Rough figures, taken from calculations and perturbed at random.

Q: What is the approximate r2SCAN+rVV10 with HSE06 band edges hole barrier from SnS2 into Sb2Te3 for a bilayer with Sb2Te3 on top of SnS2 (remark: unreliable, as it has next to no gap; this method failed a lab check: barrier for holes)? A: -1.9 eV.
Approximate r2SCAN+rVV10 with HSE06 band edges predicts the n-type SBH for HfO2(010) (Pbca) contacted by Os(10-11) (remark: this method failed a lab check: a barrier's change between two metals on one substrate) to be 1.89 eV.
Checked the approximate HSE06 metastable transition level ε(+3/+2) measured down from the CBM for the S–Li complex (S_O–Li_Zn) in zinc oxide (remark: Li_Zn–S_O(+3) has rearranged away from the named sites; Li_Zn–S_O(+3) may not be converged) and got about 1.6 eV.
For reference, the approximate r2SCAN+rVV10 with HSE06 band edges hole barrier from Ho2O2Se into CaF2 for P-3m1 Ho2O2Se(0001) on Fm-3m CaF2(111) (remark: 4f levels left out) is about 5.06 eV.
We consider Ge on Al's site next to Ti on Al's site in wurtzite AlN (P63mc), for which the approximate HSE06 association energy (neutral pair from neutral constituents, > 0 is attractive) is 1.22 eV.
The approximate r2SCAN segregation energy from bulk GaAs for S incorporated on As or P sites at the In0.5Ga0.5P/GaAs(001) heterojunction interface (0.78×10¹⁴ atoms/cm²) is -0.27 eV.
Applied to the interface of GaP0.875As0.125 with Al0.8125Ga0.1875As0.3125P0.6875, (001) orientation, at the in-plane lattice constant of AlP, approximate HSE06 with spin–orbit coupling gives the hole barrier from GaAs0.125P0.875 into Al0.8125Ga0.1875As0.3125P0.6875 as 0.3 eV.
We consider AlN on (0001) GaN with As substitution for N at the interface (2.85×10¹⁴ atoms/cm²), for which the approximate HSE06 segregation energy from bulk GaN is 0.03 eV.
For the Sb–Nb complex (Sb_Sn–Nb_Sn) in rutile tin dioxide, approximate r2SCAN gives the association energy ((Nb_Sn–Sb_Sn)^+2 formed from Nb_Sn^+1 + Sb_Sn^+1, > 0 is attractive) as about -0.2 eV.
Note on the arsenic impurity occupying silicon site 1 in plane 2, surrounded by 4 Si, at an amorphous Pt0.50Si0.50 contact on silicon (sample 2): segregation energy E_seg from the bulk with approximate r2SCAN (VASP, relaxed, spin orbit: False) is about -1.00 eV.
Approximate HSE06 with spin–orbit coupling puts the electron barrier from Al0.8125Ga0.1875Sb into AlSb for Al0.8125Ga0.1875Sb/AlSb on GaSb(001) at 0.18 eV.
Within the approximate HSE06 approximation, the transition level ε(0/-1) measured down from the CBM for In on Si's site next to Zn on Si's site in diamond cubic Si (Fd-3m) takes the value 0.35 eV.
